compound & space group & system & method & remark & result \\
\hline
CaRuN₃ & P2/m, monoclinic & - & ML-DFT (r2SCAN) & - & formation enthalpy -0.3 eV per atom \\
TiSi₂(010) (Cmcm) on Ba₃MgNb₂O₉(11-20) (P-3m1), fit 3 & - & - & ML-r2SCAN+rVV10 with HSE06 band edges & this method failed a lab check & φ_Bn 0.3 eV \\
Pnma LaLuO3(100) on Ia-3 In2O3(110) & - & - & ML-r2SCAN+rVV10 & this method failed a lab check & work of interfacial separation 1.9 J m⁻² \\
CaSnP₄O₁₂ & C2/c, monoclinic & (001) surface plane & ML-DFT (r2SCAN) & - & VBM depth below vacuum 7.1 eV \\